Q: What does ML-HSE give for Sc2Cu2O5 [Pbam]?
A: The estimated band gap is 3.29 eV.

Q: What does ML-HSE give for Ca2MnWN4 [Pmn21]?
A: The estimated band gap is 3.03 eV.

Task: estimate the ML-HSE result for Al36Sb7As21N8 [I-4m2, #119].
Answer: estimated band gap 0.77 eV

Q: What does ML-HSE give for Mg25Al2O28 [R-3m, #166]?
A: The estimated band gap is 6.50 eV.

Task: estimate the ML-HSE result for CaCuSeF [P4/nmm, #129].
Answer: estimated band gap 2.59 eV

Task: estimate the ML-HSE result for Cs2Sc2As2S [P1, #1].
Answer: estimated band gap 1.71 eV

Q: What does ML-HSE give for FrKRb4Tl2At8 [P-1]?
A: The estimated band gap is 3.34 eV.

Q: What does ML-HSEsol give for HfP2O7 (hafnium diphosphate) [P2_1/c, #14]?
A: The estimated band gap is 7.28 eV.

Q: What does ML-GW (G₀W₀@r2SCAN) give for Cs7SrAgI8 [P-62c, #190]?
A: The estimated band gap is 4.48 eV.

Task: estimate the ML-HSE result for NiInS2 [Cc, #9].
Answer: estimated band gap 1.16 eV

Task: estimate the ML-G0W0 with spin-orbit coupling result for CsLiGeSi5As6 [P21/m].
Answer: estimated band gap 2.13 eV

Q: What does ML-G0W0 with spin-orbit coupling give for NdYGe2O7 [Pm, #6] (remark: 4f levels left out)?
A: The estimated band gap is 6.01 eV.

Task: estimate the ML-HSE result for YAl3Se4 [Pnma].
Answer: estimated band gap 1.13 eV

Q: What does ML-HSE give for BaCrReO6 [P312, #149]?
A: The estimated band gap is 2.46 eV.

Q: What does ML-HSE give for U2ReH5IBr3 [P2, #3]?
A: The estimated band gap is 1.73 eV.

Task: estimate the ML-HSE result for Al6Co5Sb12Ir5Pb6 [Pm, #6].
Answer: estimated band gap 0.00 eV

Task: estimate the ML-HSE result for CoCu3Al3 [R-3, #148].
Answer: estimated band gap 0.00 eV

Q: What does ML-HSE give for Ca2LaCd2Sr2O8(AsO4) [I4_1/acd, #142]?
A: The estimated band gap is 3.56 eV.

Q: What does ML-HSE give for K2ZnMnF6 [Fm-3m, #225]?
A: The estimated band gap is 4.69 eV.

Task: estimate the ML-HSE result for La2Yb2Zr3Se2O9 [Pm, #6].
Answer: estimated band gap 1.43 eV

Task: estimate the ML-HSE result for C15H13IN2OCr [P-1].
Answer: estimated band gap 3.07 eV

Task: estimate the ML-HSE result for Zr2Sc3Co2SiRu6 [P1, #1].
Answer: estimated band gap 0.00 eV

Q: What does ML-HSE give for Pd4AuIn [P21/m]?
A: The estimated band gap is 0.00 eV.

Q: What does ML-HSE give for GaF4 [P212121]?
A: The estimated band gap is 5.65 eV.